- film of cubic ErMg(110) on cubic CoSi(100): ML-r2SCAN+rVV10 contact potential -0.8 eV